Every entry in this file is a machine-learned estimate of what the listed functional would return, not a calculated or measured result. Some random noise has been added.

With exchange and correlation described by ML-estimated r²SCAN, the segregation energy per atom (most stable interface position minus a position inside the semiconductor) for Mo$_{3}$Ge on Ge (110) with the Hf_i defect at the interface (remark: an idealized interface) is -3.11 eV.
According to ML-estimated r²SCAN, the interfacial dopant segregation energy for an interstitial Sc atom at the boundary between SiGe (100) and a film of TaC (rock salt) (remark: an idealized interface) equals about -2.75 eV.
As for an interstitial F atom located at the Ge (111)/Pt boundary (remark: an idealized interface), the solute segregation energy (energy with the dopant at its preferred interface site less that with it in the semiconductor) with ML-estimated r²SCAN comes out at -0.6 eV.
Within the ML-estimated r²SCAN approximation, the interface segregation energy (lowest-energy interface site minus semiconductor bulk site) for the Ta$_{5}$Si$_{3}$/Si (111) heterointerface hosting a single Al interstitial (remark: an idealized interface) takes the value -2.11 eV.
Modelling the Pt interstitial at the interface of MoSi$_{2}$ on Ge (110) (remark: an idealized interface) with ML-estimated r²SCAN, one finds that the dopant segregation energy (positive if the dopant prefers the semiconductor interior to every interface site) is -1.8 eV.
Turning to Pd at an interstitial site at the interface of Si (100) with an overlayer of Au (remark: an idealized interface), the ML-estimated r²SCAN interface segregation energy (lowest-energy interface site minus semiconductor bulk site) amounts to -1.00 eV.
With the ML-estimated r²SCAN functional, the best-site segregation energy (interface minus semiconductor interior) for interstitial W at the interface that Si (111) forms with ZrIr$_{3}$ (remark: an idealized interface) works out to about -2.7 eV.
Modelling Na at an interstitial site at the plane of contact between Zr$_{0.9}$Y$_{0.1}$O$_{1.95}$ and Si (100) (remark: an idealized interface; a learned potential made the glass) with ML-estimated r²SCAN, one finds that the segregation energy (negative when the best interface site is more stable than a site inside the semiconductor) is about -3.0 eV.
For Ga at a site normally held by Ge located at the Ge (111)/Mo$_{3}$Ge boundary (remark: an idealized interface), the segregation energy (dopant energy at the best interface site minus that inside the semiconductor) expected from ML-estimated r²SCAN is -0.3 eV.
Applied to B at an interstitial site where HfN$_{0.52}$O$_{1.22}$ meets SiGe (100) (remark: an idealized interface; a learned potential made the glass), ML-estimated r²SCAN gives the interface segregation energy as -3.9 eV.
Estimated interfacial dopant segregation energy for one C atom in place of a host Si atom at the Si (100) face beneath a layer of Ta$_{2}$AlC (remark: an idealized interface) (ML-estimated r²SCAN): -1.1 eV.
We report the ML-estimated r²SCAN segregation energy (minimum dopant energy over interface sites minus its energy within the semiconductor) for the Se-on-Si substitution at the boundary between Si (110) and a film of ErSi (CrB type) (remark: an idealized interface) as about -2.51 eV.
In the ML-estimated r²SCAN description of a single Zr interstitial at the Be/Si (110) interface (remark: an idealized interface), the segregation energy per dopant atom is -2.2 eV.
Entry for an interstitial Cu atom at the Pb (fcc)/Si (111) interface (remark: an idealized interface): ML-estimated r²SCAN solute segregation energy (energy with the dopant at its preferred interface site less that with it in the semiconductor) = -0.9 eV.
Evaluating the interface segregation energy (lowest-energy interface site minus semiconductor bulk site) for N on the Si sublattice at the interface between V$_{2}$B$_{3}$ and Si (100) (remark: an idealized interface) with ML-estimated r²SCAN gives -3.3 eV.
ML-estimated r²SCAN interfacial segregation energy (energy at the preferred interface site, taking the semiconductor interior as zero) for substitutional Zn at the boundary between Si (110) and a film of CaSi (remark: an idealized interface): about -1.5 eV.
